# Predictions of a model fitted to DFT (not simulated directly)

ML-hybrid DFT (HSE06) predicts that P on Si's site in Cu2ZnSiSe2S2 (C2) (remark: further charges may be stable) has a charge-state transition level (0/-) referenced to the VBM of 1.52 eV.
ML-DD-RSH-CAM gives a Sc vacancy in Bi3 S6 Sc1 (P21/m) (remark: further charges may be stable) a charge-state transition level (0/-) referenced to the VBM of 0.24 eV.
ML-r2SCAN with HSE06 band edges predicts that a N substitutional on Te in O9 P2 Te2 (Cc) (remark: further charges may be stable) has a charge-state transition level (0/-) referenced to the VBM of 1.68 eV.
ML-DD-RSH-CAM predicts that a Cl substitutional on S in SiS2 (silicon disulfide) (P21/c) (remark: further charges may be stable) has a charge-state transition level (0/-) referenced to the VBM of 3.48 eV.
ML-DD-RSH-CAM predicts that a N substitutional on O in B2 Bi1 O6 Pr1 (R-3) (remark: further charges may be stable; 4f levels left out) has a charge-state transition level (0/-) referenced to the VBM of 2.36 eV.
ML-hybrid DFT (HSE06) predicts that antisite O on the I sublattice in I4 O1 W1 (I4) (remark: further charges may be stable) has a charge-state transition level (0/-) referenced to the VBM of 0.47 eV.
ML-DD-RSH-CAM predicts that Er on Sr's site in SrY2Si3O10 (P-1) (remark: further charges may be stable; 4f levels left out) has a charge-state transition level (0/-) referenced to the VBM of 8.01 eV.
ML-DD-RSH-CAM gives a W substitutional on Ta in AlTaO4 (aluminum tantalate) (C2/m) (remark: further charges may be stable) a charge-state transition level (0/-) referenced to the VBM of 6.36 eV.
ML-hybrid DFT (HSE06) predicts that antisite Ca on the Sn sublattice in Ca4 S5 Sn1 (C2/m) (remark: further charges may be stable) has a charge-state transition level (0/-) referenced to the VBM of 2.40 eV.
ML-hybrid DFT (HSE06) gives Sb vacancy in GeSb2Se4 (R-3m) (remark: further charges may be stable) a charge-state transition level (0/-) referenced to the VBM of 0.00 eV.
ML-r2SCAN+rVV10 with HSE06 band edges gives a Se vacancy in Al2 Ba2 Se5 (I-42m) (remark: further charges may be stable) a charge-state transition level (0/-) referenced to the VBM of 2.85 eV.
ML-r2SCAN with HSE06 band edges predicts that a Sn vacancy in SnS2 (tin disulfide) (Pbcn) (remark: further charges may be stable) has a charge-state transition level (0/-) referenced to the VBM of 1.62 eV.
ML-r2SCAN+rVV10 with HSE06 band edges predicts that antisite O on the Cl sublattice in SbOCl (antimony oxychloride) (P4/nmm) (remark: further charges may be stable) has a charge-state transition level (0/-) referenced to the VBM of 0.52 eV.
ML-r2SCAN with HSE06 band edges predicts that Ti vacancy in ZnTiO3 (R3c) (remark: further charges may be stable) has a charge-state transition level (0/-) referenced to the VBM of 1.51 eV.
ML-hybrid DFT (HSE06) predicts that a Cr substitutional on Nb in LuNbO4 (lutetium niobate) (I41/a) (remark: further charges may be stable) has a charge-state transition level (0/-) referenced to the VBM of 2.29 eV.
ML-r2SCAN+rVV10 with HSE06 band edges gives a N substitutional on S in Be1 S3 Zn2 (Cmc21) (remark: further charges may be stable) a charge-state transition level (0/-) referenced to the VBM of 0.40 eV.
ML-r2SCAN with HSE06 band edges predicts that a N substitutional on As in As2 Mg1 (P43212) (remark: further charges may be stable) has a charge-state transition level (0/-) referenced to the VBM of 1.71 eV.
ML-r2SCAN with HSE06 band edges gives a Br substitutional on O in B1 Ge1 Li1 O4 (I-4) (remark: further charges may be stable) a charge-state transition level (0/-) referenced to the VBM of 5.02 eV.
ML-r2SCAN with HSE06 band edges gives interstitial Ag in Ag2 Li1 O4 V1 (Pc) (remark: further charges may be stable) a charge-state transition level (0/-) referenced to the VBM of 2.73 eV.
ML-hybrid DFT (HSE06) predicts that a Ge substitutional on F in Ba2 F10 Mg3 (C2/m) (remark: further charges may be stable) has a charge-state transition level (0/-) referenced to the VBM of 5.27 eV.
ML-r2SCAN with HSE06 band edges gives Cu on In's site in CuInS2 (I-42d) (remark: further charges may be stable) a charge-state transition level (0/-) referenced to the VBM of 0.52 eV.
ML-r2SCAN with HSE06 band edges gives antisite S on the Ba sublattice in Ba1 Cd1 S2 (Pna21) (remark: further charges may be stable) a charge-state transition level (0/-) referenced to the VBM of 1.55 eV.
ML-hybrid DFT (HSE06) predicts that interstitial Lu in Ge1 Lu2 O5 (C2/c) (remark: further charges may be stable) has a charge-state transition level (0/-) referenced to the VBM of 4.95 eV.
ML-hybrid DFT (HSE06) predicts that a C substitutional on S in Au2S3 (gold(III) sulfide) (Fdd2) (remark: further charges may be stable) has a charge-state transition level (0/-) referenced to the VBM of 1.37 eV.
ML-r2SCAN with HSE06 band edges gives Nb on Hf's site in HfO2 (Pnma) (remark: further charges may be stable) a charge-state transition level (0/-) referenced to the VBM of 4.15 eV.
ML-DD-RSH-CAM gives antisite Mg on the Ba sublattice in Ba8 Mg3 Mo4 O24 Zn1 (Pmn21) (remark: further charges may be stable) a charge-state transition level (0/-) referenced to the VBM of 4.45 eV.
ML-hybrid DFT (HSE06) predicts that H at an interstitial site in Ag1 Cu3 O2 (R-3m) (remark: further charges may be stable) has a charge-state transition level (0/-) referenced to the VBM of 1.76 eV.
ML-r2SCAN with HSE06 band edges predicts that a N substitutional on S in S6 Si2 Sr2 (P21/c) (remark: further charges may be stable) has a charge-state transition level (0/-) referenced to the VBM of 1.08 eV.
ML-DD-RSH-CAM gives antisite S on the As sublattice in As2S3 (arsenic trisulfide) (C2/m) (remark: further charges may be stable) a charge-state transition level (0/-) referenced to the VBM of 0.67 eV.
ML-hybrid DFT (HSE06) predicts that a Si substitutional on Ti in Ba3 O7 Ti2 (Fmm2) (remark: further charges may be stable) has a charge-state transition level (0/-) referenced to the VBM of 3.97 eV.
ML-DD-RSH-CAM predicts that a Co substitutional on Cu in Cu2 Mg1 Si1 Te4 (Pc) (remark: further charges may be stable) has a charge-state transition level (0/-) referenced to the VBM of 2.39 eV.
ML-r2SCAN+rVV10 with HSE06 band edges predicts that a Ga vacancy in Ga7 Sb8 Sc1 (F-43m) (remark: further charges may be stable) has a charge-state transition level (0/-) referenced to the VBM of 0.02 eV.